Estimates, from a fitted model

# ML-estimated melting point [K]; ML-estimated characteristic Debye temperature [K]; ML-estimated thermal conductivity λ [W/(m K)]; ML-estimated bulk modulus [GPa]
RbAlCl4 = 552 170 0.77 11.0
CsSn2I5 = 645 110 0.368 12.0
InAgSiTe4 (P2_1/m, monoclinic) = 941 170 0.85 28.3
LaSm = 1257 150 10.2 33.0
Ag2Sb2TeAs4Se15 = 686 160 0.59 26.0
Al2Pd3S2 = 1178 250 11.4 104
YS2 = 1764 350 2.88 84
Cl4Os = 473 150 2.61 14.0
HfBi = 1672 200 9.5 90
Nb3FeSi8 = 1992 690 15.2 188
TaPt = 2592 300 38.0 263
CdBrI = 772 130 0.82 18.6